Machine-learning estimates, not calculations

Task: estimate the surrogate r2SCAN+rVV10 result for Fm-3m Cs2PtCl6(100) on I4/mmm Sr4As2O(001).
Answer: interfacial work of separation 0.25 J m-2

Task: estimate the surrogate r2SCAN+rVV10 result for CoGa3(100) (P42/mnm) grown on Cu(110) (Fm-3m).
Answer: interfacial work of separation 2.75 J m-2

Q: What does surrogate r2SCAN+rVV10 give for Rh(100) (Fm-3m) grown on KLaO2(10-14) (R-3m) (remark: this method failed a lab check: work of separation)?
A: The interfacial work of separation is 1.19 J m-2.

Q: What does surrogate r2SCAN+rVV10 give for Ag2F(01-11) (P-3m1) grown on VH2(110) (Fm-3m)?
A: The interfacial work of separation is 2.22 J m-2.

Q: What does surrogate r2SCAN+rVV10 give for Sb(0001) (R-3m) grown on KSmS2(0001) (R-3m) (remark: this method failed a lab check: work of separation)?
A: The interfacial work of separation is 0.17 J m-2.

Task: estimate the surrogate r2SCAN+rVV10 result for Fm-3m Al(111) on Fd-3m LuIr2(111).
Answer: interfacial work of separation 4.14 J m-2

Task: estimate the surrogate r2SCAN+rVV10 result for Aem2 Ta3S2(010) on Pnnm Pd2B(110).
Answer: interfacial work of separation 0.92 J m-2

Task: estimate the surrogate r2SCAN+rVV10 result for MnGa(001) (P4/mmm) grown on W2C(010) (Pbcn).
Answer: interfacial work of separation 4.61 J m-2

Task: estimate the surrogate r2SCAN+rVV10 result for ZrTe2(0001) (P-3m1) grown on Ti3O(0001) (P-31c).
Answer: interfacial work of separation 2.02 J m-2

Task: estimate the surrogate r2SCAN+rVV10 result for Sr2Nb5O9(001) (P4/mmm) grown on Zr(0001) (P63/mmc).
Answer: interfacial work of separation 2.47 J m-2

Q: What does surrogate r2SCAN+rVV10 give for Lu(0001) (P63/mmc) grown on K3Bi(10-10) (P63/mmc) (remark: this method failed a lab check: work of separation)?
A: The interfacial work of separation is 0.73 J m-2.

Task: estimate the surrogate r2SCAN+rVV10 result for Fe3Al(110) (Fm-3m) grown on NdB6(111) (Pm-3m).
Answer: interfacial work of separation 2.71 J m-2